Estimates, from a fitted model

# ML-estimated volume per atom [Å³]; ML-estimated point of fusion [K]; ML-estimated incompressibility [GPa]; ML-estimated Debye temperature θ_D [K]; ML-estimated highest optical mode frequency [cm^-1]
Na2CdNb2O8·2H2O 11.03 993 62 378 2123
Mn4Sc2Cu2O13 10.47 1617 159 550 726
AlTm2Ge2 20.3 1649 90 298 307
Cr5Rb3SO8 14.33 1823 93 403 677
Na3GePd3 20.1 928 53 230 279
VRhSb 17.72 1479 133 290 247
SrGeMnHO5 11.66 1357 89 431 1760
AgH5C3SIGe 15.40 535 12.4 169 2963